Predictions of a model fitted to DFT for known or invented materials (not simulated directly):

At the ML-r2SCAN level, CsNaPt₃F₁₄ (P312, No. 149) shows a hole mass of 23.4 m_e.
According to ML-r2SCAN, NaPO₂Br₂ (P1̄, No. 2) has a hole mass of 5.1 m_e.
According to ML-r2SCAN, KRbTi₂Pb₂O₇ (P2₁, No. 4) has a hole mass of 2.93 m_e.
According to ML-r²SCAN+rVV10, Cs₅GeP₃ (Pnma, No. 62) has a hole mass of 3.15 m_e.